## Ti2Te13 (C2/m, no. 12)
ML-r²SCAN+D4 results
shear modulus: 10.4 GPa

## CoAlGeO5 (Pnnm, no. 58)
ML-r²SCAN+U results
shear modulus: 99 GPa

## amorphous W67Bi33
ML-r2SCAN results
remark: a learned potential made the glass
energy of formation ΔEf: 0.53 eV atom⁻¹

## amorphous As13Te87
an ML model of a learned potential results
mass density: 5.77 g/cm^3

## InP–In0.75Al0.25As0.5P0.5 heterointerface (substrate: InAs0.0625P0.9375(001))
ML-HSE06 with spin–orbit coupling results
remark: this method failed a lab check
valence band offset of InP with respect to In0.75Al0.25As0.5P0.5: -0.12 eV

## Lu5Ge3Mg (P63/mcm, no. 193)
ML-r2SCAN results
ΔEf: -0.73 eV atom⁻¹

## Er2GeS (I41/amd, no. 141)
ML-r²SCAN+D4 results
B0: 83 GPa

## AgTi4S8 (110) surface (F-43m, no. 216)
ML-r2SCAN results
surface energy γ: 0.41 J m⁻²

## Ti3SiC2 on F-terminated diamond(110)
ML-r2SCAN results
interfacial energy: -5.19 J m⁻²

## Pt (001)–TaB (111) (CrB structure) interface
ML-r²SCAN+rVV10 results
remark: this method failed a lab check
work of interfacial separation per unit area: 5.23 J m⁻²

## RuSc on amorphous ZrO2 with 2 O/nm² between them
ML-r2SCAN results
remark: a learned potential made the glass; this method failed a lab check
effective work function of the metal on the dielectric: 3.63 eV

## Ba4Ga2CoAg2N (F-43m, no. 216)
ML-r²SCAN+rVV10 results
B0: 38.7 GPa

## HfTi18C3N2 (R3m)
ML-r2SCAN results
shear modulus: 68 GPa

## C14H12CoN2O10 (P-1)
ML-r²SCAN+rVV10 and HSE06 results
static k value: 4.69

## RbPrMg2Pd4S10O2 (P-1, no. 2)
ML-PBE0 results
remark: without LO-TO splitting
highest Γ-point phonon frequency: 803 cm-1

## tantalum oxyphosphate (TaO(PO4)) (Cmcm, no. 63)
ML-r2SCAN results
electron effective mass m*: 1.05 m0

## Pd9PtGa2 (102) surface (P4/mmm, no. 123)
ML-r2SCAN results
ΔE_H* (r2SCAN): -0.68 eV

## Hg0.3125Zn0.625Cd0.0625S0.625Se0.375/GaAs0.5625P0.4375 on Ge(110)
ML-HSE06 with spin–orbit coupling results
remark: this method failed a lab check
conduction band offset of GaAs0.5625P0.4375 with respect to Hg0.3125Zn0.625Cd0.0625S0.625Se0.375: 0.69 eV

## ordered GaSb0.125P0.875 (F-43m, no. 216), neutral vacancy on the gallium sublattice (V_Ga), Ga-rich
ML-r²SCAN+rVV10 results
formation energy E_f: 3.50 eV

## Hf4SnC2In (P-6m2, no. 187)
ML-r2SCAN results
estimated energy gap: 0.00 eV

## film of crystalline ZrAlN2 on Al2O3
ML-r2SCAN results
remark: a learned potential made the glass; this method failed a lab check
effective work function of the metal on the dielectric: 3.11 eV

## magnesium in nickel at 500 K
ML-r2SCAN results
grain boundary segregation free energy: -0.58 eV

## CuPd (110)–KTaO3 (110) (cubic perovskite structure) interface
ML-r²SCAN+rVV10 results
remark: this method failed a lab check
work of interfacial separation per unit area: 0.93 J m⁻²

## ordered Ba0.75Ca0.25Pt2 (R3m, no. 160)
ML-r2SCAN results
B0: 123 GPa